Neural-network predictions for materials that may not exist.

Task: estimate the ML-r2SCAN result for Ge3 Ir4 in I-43d, no. 220.
Answer: shear modulus 41.2 GPa

Q: What does ML-r2SCAN give for Li2 Nb2 Rb4 S9 Se2 in P-1, no. 2?
A: The shear modulus is 7.2 GPa.